| crystal | space group | functional | effective hole mass [m_0] |
|---|---|---|---|
| Na2SnSeO6 | R3 | ML-r2SCAN | 15.9 |